Estimates, from a fitted model

# ML-estimated energy gap [electron-volts]; ML-estimated static permittivity; ML-estimated Debye temperature [K]; ML-estimated bulk modulus [GPa]
Cd3AgSbS6, 2.0 15.0 200 39.9
As₄Cs₅SbSe₁₂, 1.6 10.8 130 13.4
Sb1.5P0.5Te3, 0.46 191 170 34.6
As₂Ge₃, 0.78 26.3 300 49.7
Cs₀.₉₄Rb₀.₀₆Br, 7.0 6.6 140 15.7
Cl₅HC₂P₄, 3.3 4.96 170 8.9
AsGaSZn, 2.1 10.7 330 75
La₁.₆₅Ti₀.₃₅O₂.₂₈B₀.₆₆, 1.4 23.0 390 125
Cd₀.₈₄Hg₀.₁₆Te, 0.9 11.7 150 40.3
Mg0.02Be0.98Te, 2.9 8.1 330 65
Ne₀.₉₆Na₀.₀₄, 17.0 2.74 110 2.16
Ag₁₃Br₃N₁₀P₄, 2.1 10.8 210 72
Fe₀.₉₆AgHg₀.₀₄S₂, 0.8 14.0 220 58
Na2ZnSi2S6, 3.7 7.7 280 28.5
CdEuS₄Sn, 2.2 11.7 220 43.5
Sb₂O₂.₉₄Si₀.₀₆, 3.3 18.6 260 34.7
La₁.₃Ce₀.₇Br₅, 2.3 9.8 170 28.6
CaNd₄O₁₅Ti₄, 3.7 54 520 180
InSb₀.₀₃P₀.₉₇, 1.3 12.9 300 68
Ag₀.₀₈K₀.₉₂AsSe₂, 1.8 13.6 160 17.2
CuH₆C₃HfO₆, 3.0 5.7 320 28.8
Lu₀.₉₁Fe₀.₀₉Bi₂ClO₄, 2.3 21.2 270 78
Br₄KMnSbSe, 2.2 13.2 140 15.6
iridium triselenide, 0.64 15.4 280 100